Properties predicted by machine learning for possibly hypothetical materials (not simulated directly).

CuPN2(100) (I-42d) covered by ZrRu(110) (Pm-3m) / ML-r2SCAN+rVV10 with HSE06 band edges (remark: this method failed a lab check) / hole barrier 1.3 eV
MoS2(0001) (P63/mmc) covered by Y4C5(010) (Pbam) / ML-r2SCAN+rVV10 with HSE06 band edges (remark: this method failed a lab check) / hole barrier 1.0 eV
ZnSnSb2(100) (I-42d) covered by Pt2Ge3(001) (Pnma) / ML-r2SCAN+rVV10 with HSE06 band edges (remark: this method failed a lab check) / hole barrier 0.0 eV
Cu2O(110) (Pn-3m) covered by TiN(100) (Fm-3m) / ML-r2SCAN+rVV10 with HSE06 band edges (remark: this method failed a lab check) / hole barrier 1.3 eV
PbBrF(001) (P4/nmm) covered by MoO2(101) (P42/mnm) / ML-r2SCAN+rVV10 with HSE06 band edges (remark: this method failed a lab check) / hole barrier 3.3 eV
GaP(110) (F-43m) covered by PdTe2(0001) (P-3m1) / ML-r2SCAN+rVV10 with HSE06 band edges (remark: this method failed a lab check) / hole barrier 0.8 eV
AgIn5Se8(001) (P-42m) covered by As(0001) (R-3m) / ML-r2SCAN+rVV10 with HSE06 band edges (remark: this method failed a lab check) / hole barrier 1.3 eV
LiBr(110) (Fm-3m) covered by Ni2In3(0001) (P-3m1), coincidence cell 2 / ML-r2SCAN+rVV10 with HSE06 band edges (remark: this method failed a lab check) / hole barrier 3.3 eV
Im-3m Na(100) on Cmcm AgCuS(100) / ML-r2SCAN+rVV10 with HSE06 band edges (remark: this method failed a lab check) / hole barrier 0.8 eV
AlN(11-20) (P63mc) covered by Pd2Ge(10-10) (P-62m) / ML-r2SCAN+rVV10 with HSE06 band edges (remark: this method failed a lab check) / hole barrier 2.6 eV
BaCu2O2(001) (I41/amd) covered by PtCoO2(0001) (R-3m) / ML-r2SCAN+rVV10 with HSE06 band edges (remark: this method failed a lab check) / hole barrier 1.7 eV
NiO(100) (Fm-3m) covered by PdTe(10-10) (P63/mmc) / ML-r2SCAN+rVV10 with HSE06 band edges (remark: this method failed a lab check) / hole barrier 1.4 eV
Fm-3m Cu(110) on Pnma YScO3(001) / ML-r2SCAN+rVV10 with HSE06 band edges (remark: this method failed a lab check) / hole barrier 3.1 eV
C(100) (Fd-3m) covered by Mo2C(111) (Pbcn) / ML-r2SCAN+rVV10 with HSE06 band edges (remark: this method failed a lab check) / hole barrier 1.1 eV
HfSe3(001) (P21/m) covered by W5Si3(110) (I4/mcm) / ML-r2SCAN+rVV10 with HSE06 band edges (remark: this method failed a lab check) / hole barrier 0.7 eV
R-3m PtTe(0001) on P42/mnm MgF2(100) / ML-r2SCAN+rVV10 with HSE06 band edges (remark: this method failed a lab check) / hole barrier 6.7 eV